Estimates from a network trained on simulations (not calculations).

Q: What does an ML model of a learned potential give for non-crystalline Si<sub>28.3</sub>Sr<sub>8.9</sub>O<sub>57.1</sub>N<sub>5.6</sub>?
A: The mass per unit volume is 2.9 g/cm³.

Q: What does ML-DFT (r2SCAN) give for Na2TiF6 (P321)?
A: The average electron effective mass is 43 m₀.

Task: estimate the ML model of a dielectric-dependent hybrid with spin–orbit coupling result for the interface of β-(In<sub>x</sub>Ga<sub>1−x</sub>)<sub>2</sub>O<sub>3</sub> (x = 0.125) with β-(Al<sub>x</sub>Ga<sub>1−x</sub>)<sub>2</sub>O<sub>3</sub> (x = 0.375) on β-Al<sub>0.75</sub>In<sub>0.25</sub>GaO<sub>3</sub>(010) (remark: this method failed a lab check).
Answer: hole barrier from β-In<sub>0.25</sub>Ga<sub>1.75</sub>O<sub>3</sub> into β-Al<sub>0.75</sub>Ga<sub>1.25</sub>O<sub>3</sub> -0.1 eV

Q: What does ML-r2SCAN with HSE06 band edges give for the LaPd<sub>3</sub>–Si(111) interface (remark: this method failed a lab check)?
A: The n-SBH is 0.6 eV.

Task: estimate the ML-DFT (r2SCAN) result for silver hexafluoroantimonate (No. 132).
Answer: Tr(κ<sub>L</sub>)/3 of the isotopically pure material at 300 K (BTE, r2SCAN functional) 0.7 W/mK

Q: What does ML-r2SCAN+rVV10 give for Fm-3m Th(100) on Im-3m Na(100) (remark: this method failed a lab check)?
A: The work of separation per unit area is 0.9 J m⁻².

Task: estimate the ML-DFT (r2SCAN) result for the (10-17) surface of Sc11ReB24 (R-3m).
Answer: surface energy γ 2.7 J m⁻²

Task: estimate the ML-DFT (r2SCAN) result for the (111) face of Mn<sub>2</sub>Pd (No. 227).
Answer: H<sub>2</sub>O adsorption energy (r2SCAN) -0.6 eV

Q: What does ML-DFT (r2SCAN) give for the (010) surface of Fe3Al3Si2 (P-1)?
A: The surface energy γ is 1.7 J m⁻².

Task: estimate the ML-DFT (r2SCAN) result for the (013) face of BaVSe<sub>2</sub>S (No. 38).
Answer: electron work function 4.7 eV

Task: estimate the ML-hybrid DFT (HSE06) result for Rb<sub>3</sub>V(PO<sub>4</sub>)<sub>2</sub> (No. 164).
Answer: estimated energy band gap 3.0 eV

Q: What does ML-DFT (r2SCAN) give for Mn<sub>4</sub>RhAu (No. 123)?
A: The shear modulus of elasticity is 61 GPa.

Task: estimate the ML-hybrid DFT (HSE06) result for Gd<sub>2</sub>Cr<sub>3</sub>O<sub>12</sub> (No. 32).
Answer: estimated energy band gap 3.7 eV

Q: What does ML-PBEsol with spin–orbit coupling give for Li<sub>2</sub>CuSi<sub>3</sub> (No. 194)?
A: The room-temperature resistivity is 20 μΩ cm.

Q: What does ML-HSEsol give for ordered Ga<sub>0.25</sub>Al<sub>0.75</sub>Sb (No. 215)?
A: The ion-clamped dielectric constant is 11.

Task: estimate the ML-r2SCAN with HSE06 band edges result for VPt on InAlP2(001) (remark: this method failed a lab check).
Answer: n-SBH 1.1 eV

Task: estimate the ML-r2SCAN+rVV10 with HSE06 band edges result for Cu(100) (Fm-3m) deposited on GaPO<sub>4</sub>(0001) (P3<sub>1</sub>21) (remark: this method failed a lab check).
Answer: n-SBH 2.5 eV

Q: What does ML-r2SCAN+rVV10 give for amorphous Si56Mg24B13Al7 oxide (remark: a learned potential made the glass)?
A: The formation energy per atom (E<sub>form</sub>) is -2.9 eV/atom.

Task: estimate the ML-DFT (r2SCAN) result for the TiAl–β-Ga<sub>2</sub>O<sub>3</sub>(010) interface.
Answer: interfacial energy γ -2.1 J m⁻²

Q: What does ML-DFT (r2SCAN) give for HfGaCu2Si2Se8 (P-1)?
A: The estimated energy band gap is 0.6 eV.

Task: estimate the ML-hybrid DFT (HSE06) result for the (31-2) face of Sc<sub>2</sub>Zr<sub>2</sub>O<sub>7</sub> (No. 12) (from the bulk band edges).
Answer: IP 7.9 eV

Task: estimate the ML-HSE06 with spin–orbit coupling result for the interface of GaSb with In<sub>0.25</sub>Al<sub>0.75</sub>As<sub>0.75</sub>Sb<sub>0.25</sub> on In<sub>0.375</sub>Al<sub>0.625</sub>As(001) (remark: this method failed a lab check).
Answer: electron barrier from GaSb into In<sub>0.25</sub>Al<sub>0.75</sub>As<sub>0.75</sub>Sb<sub>0.25</sub> 0.0 eV

Q: What does an ML model of a learned potential give for non-crystalline Al-Ge-Ti-O (cation ratio Al:Ge:Ti = 58:41:1)?
A: The mass per unit volume is 3.3 g/cm³.

Task: estimate the ML-DFT (r2SCAN) result for N<sub>O</sub> in gallium oxide (No. 12) (remark: further charges may be stable).
Answer: ε(−/0) − E<sub>v</sub> 2.9 eV